Rough figures, taken from calculations and perturbed at random

GaAs, interstitial Ge (Ge_i) diffusion, q = +2 / approximate r2SCAN meta-GGA / migration barrier (in all three dimensions) 1.73 eV
θ-Al2O3 [C2/m], Mg–vacancy defect pair (Mg_Al–V_Al) / approximate HSE06 hybrid DFT (remark: Mg_Al–v_Al(-3) may not be converged; Mg_Al–v_Al can rearrange into a lower defect) / transition level above valence band (-2/-3) 2.4 eV
fluorite CaF2, La–La defect pair (La_Ca–La_Ca) / approximate HSE06 hybrid DFT / binding energy (positive if they attract) (La_Ca(0) + La_Ca(0) → La_Ca–La_Ca(0)) 0.99 eV
Si, Bi–Te defect pair (Bi_Si–Te_Si) / approximate HSE06 hybrid DFT / binding energy (positive if they attract) (between neutral defects) 0.75 eV
monoclinic HfO2 [P21/c], Y on Hf's site next to Zr on Hf's site / approximate HSE06 hybrid DFT (remark: the host may rearrange around Y_Hf(+1)) / binding energy (positive if they attract) (Y_Hf(+1) + Zr_Hf(0) → Y_Hf–Zr_Hf(+1)) 0.05 eV
GaN, Ca–Ge defect pair (Ca_Ga–Ge_Ga) / approximate HSE06 hybrid DFT / binding energy (positive if they attract) (Ca_Ga(0) + Ge_Ga(+1) → Ca_Ga–Ge_Ga(+1)) 0.21 eV
GaP, Zn–vacancy defect pair (Zn_Ga–V_P) / approximate HSE06 hybrid DFT (remark: v_P can rearrange into a lower defect) / binding energy (positive if they attract) (Zn_Ga(-1) + v_P(+1) → Zn_Ga–v_P(0)) 1.3 eV
monoclinic ZrO2 [P2_1/c], Ca–N defect pair (Ca_Zr–N_O) / approximate HSE06 hybrid DFT / transition level above valence band (+3/+2) 1.44 eV
AlN, O–N defect pair (O_N–N_i) / approximate HSE06 hybrid DFT (remark: O_N–N_i(-2) has rearranged away from the named sites) / binding energy (positive if they attract) (O_N(+1) + N_i(-3) → O_N–N_i(-2)) 4.51 eV
4H-SiC, As–vacancy defect pair (As_Si–V_Si) / approximate HSE06 hybrid DFT (remark: As_Si–v_Si(+1) can rearrange into a lower defect; As_Si–v_Si can rearrange into a lower defect; v_Si can rearrange into a lower defect) / binding energy (positive if they attract) (Fermi level at the valence band's top) -0.04 eV
AlAs, O–vacancy defect pair (O_As–V_Al) / approximate HSE06 hybrid DFT (remark: v_Al can rearrange into a lower defect) / binding energy (positive if they attract) (O_As(+1) + v_Al(-1) → O_As–v_Al(0)) 1.92 eV
zinc blende Si0.5Ge0.5, H–H defect pair (H_i–H_i), ordered alloy / approximate HSE06 hybrid DFT / binding energy (positive if they attract) (between neutral defects) 2.34 eV
cubic Y2O3, Al–Si defect pair (Al_Y–Si_Y) / approximate HSE06 hybrid DFT / transition level below conduction band (+1/-1) 1.17 eV
ordered Hf0.5Zr0.5O2 [Pc], Al–C defect pair (Al_Hf–C_O), ordered alloy / approximate HSE06 hybrid DFT / transition level above valence band (0/-3) 3.25 eV
InP, Se–vacancy defect pair (Se_P–V_In) / approximate HSE06 hybrid DFT (remark: Se_P–v_In(+1) can rearrange into a lower defect; Se_P–v_In can rearrange into a lower defect; v_In(0) can rearrange into a lower defect; the host may rearrange around v_In(0); v_In can rearrange into a lower defect) / binding energy (positive if they attract) (Se_P(+1) + v_In(0) → Se_P–v_In(+1)) 0.43 eV
SnO2 [P42/mnm], Al migration by the interstitial mechanism, rutile, charge +3 / approximate HSE06 hybrid DFT / migration barrier (along [0 0 1]) 0.05 eV